Machine-learning estimates, not calculations

ferroelectric orthorhombic HfO$_{2}$(100) grown on monoclinic HfSe$_{3}$(10$\bar{1}$) by ML-predicted r2SCAN+rVV10 -> work of separation 0.71 J m-2
tetragonal Ta$_{2}$Se(001) grown on cubic VN(100) by ML-predicted r2SCAN+rVV10 -> work of separation 0.78 J m-2
α2-Ti$_{3}$Al(0001) grown on rhombohedral SrCN$_{2}$(01$\bar{1}$2) by ML-predicted r2SCAN+rVV10 (remark: this method failed a lab check: work of separation) -> work of separation 1.3 J m-2
orthorhombic FeAl$_{3}$Si$_{2}$(001) grown on cubic GeTe(110) by ML-predicted r2SCAN+rVV10 (remark: this method failed a lab check: work of separation) -> work of separation 1.56 J m-2
bcc Li(110) grown on hexagonal MoC(11$\bar{2}$0) by ML-predicted r2SCAN+rVV10 -> work of separation 2.48 J m-2
Pnma PdSi(101) on Cmcm Y3Ge4(001) by ML-predicted r2SCAN+rVV10 -> work of separation 2.06 J m-2
C2/m TaAs2(20-1) on P63/mmc Ho(10-11) by ML-predicted r2SCAN+rVV10 -> work of separation 3.25 J m-2
cubic Co$_{2}$MnSi(111) grown on cubic VH$_{2}$(111) by ML-predicted r2SCAN+rVV10 -> work of separation 3.32 J m-2
tetragonal TiSb$_{2}$(101) grown on hexagonal Ti(10$\bar{1}$0) by ML-predicted r2SCAN+rVV10 -> work of separation 3.25 J m-2
Fm-3m Ni(100) on Fm-3m ZrC(100) by ML-predicted r2SCAN+rVV10 -> work of separation 3.11 J m-2
P4/mmm K2PdCl4(100) on P63/mmc LaSeF(0001) by ML-predicted r2SCAN+rVV10 -> work of separation 0.83 J m-2
cubic LiCl(100) grown on tetragonal LaOCl(001) by ML-predicted r2SCAN+rVV10 -> work of separation 0.21 J m-2
Im-3m Li(111) on P-3m1 Mg3Sb2(10-11) by ML-predicted r2SCAN+rVV10 (remark: this method failed a lab check: work of separation) -> work of separation 1.08 J m-2
cubic PtAl(110) grown on cubic HfN(100) by ML-predicted r2SCAN+rVV10 -> work of separation 2.6 J m-2
Al(001) on SrO-ended SrTiO3(001) (cubic perovskite structure) by ML-predicted r2SCAN+rVV10 (remark: this method failed a lab check: a work of adhesion's change between two substrates) -> work of separation 0.91 J m-2
Fd-3m PrPt2(110) on Pnma GdGaO3(100) by ML-predicted r2SCAN+rVV10 (remark: this method failed a lab check: work of separation) -> work of separation 2.19 J m-2
Fm-3m Pb(111) on Fd-3m LaNi2(111) by ML-predicted r2SCAN+rVV10 -> work of separation 2.04 J m-2
I41/amd CaCrO4(101) on R-3m CuGaO2(01-12) by ML-predicted r2SCAN+rVV10 -> work of separation 0.89 J m-2
tetragonal Sr$_{4}$As$_{2}$O(001) grown on monoclinic GdNbO$_{4}$(110) by ML-predicted r2SCAN+rVV10 -> work of separation 1.37 J m-2
hexagonal Zr$_{5}$Si$_{3}$(10$\bar{1}$1) grown on tetragonal BaTiO$_{3}$(210) by ML-predicted r2SCAN+rVV10 (remark: this method failed a lab check: work of separation) -> work of separation 2.39 J m-2
Pm-3m TiIr3(110) on F-43m ScPdSb(100) by ML-predicted r2SCAN+rVV10 (remark: this method failed a lab check: work of separation) -> work of separation 3.33 J m-2
Pb(111) on MgTiO3(0001) (ilmenite structure) by ML-predicted r2SCAN+rVV10 (remark: this method failed a lab check: a work of adhesion's change between two substrates) -> work of separation 0.54 J m-2
cubic LaNi$_{2}$(110) grown on WC-type MoP(10$\bar{1}$1) by ML-predicted r2SCAN+rVV10 -> work of separation 3.18 J m-2
rutile RuO$_{2}$(101) grown on rutile IrO$_{2}$(101) by ML-predicted r2SCAN+rVV10 -> work of separation 4.34 J m-2
Pm-3m CuAu3(100) on Pnma Ir3Si4(100) by ML-predicted r2SCAN+rVV10 -> work of separation 2.95 J m-2
Pm-3m NdCd(110) on R-3m NaErS2(10-14) by ML-predicted r2SCAN+rVV10 (remark: this method failed a lab check: work of separation) -> work of separation 1.24 J m-2
orthorhombic PbCl$_{2}$(001) grown on SiC(110) (F$\bar{4}$3m) by ML-predicted r2SCAN+rVV10 -> work of separation 0.88 J m-2
fcc Pd(100) grown on monoclinic ZrO$_{2}$(110) by ML-predicted r2SCAN+rVV10 (remark: this method failed a lab check: work of separation) -> work of separation 1.44 J m-2
monazite-type LaVO$_{4}$(001) grown on rhombohedral SrZrN$_{2}$(10$\bar{1}$4) by ML-predicted r2SCAN+rVV10 -> work of separation 1.07 J m-2
B2 TiTc(110) grown on orthorhombic antiperovskite Ca$_{3}$AsN(100) by ML-predicted r2SCAN+rVV10 (remark: this method failed a lab check: work of separation) -> work of separation 1.1 J m-2
orthorhombic Ag$_{3}$Sn(100) grown on orthorhombic Ag$_{2}$SO$_{4}$(001) by ML-predicted r2SCAN+rVV10 (remark: this method failed a lab check: work of separation) -> work of separation 0.94 J m-2
rhombohedral Ni$_{3}$Se$_{2}$(10$\bar{1}$1) grown on tetragonal PdHg(111) by ML-predicted r2SCAN+rVV10 -> work of separation 1.62 J m-2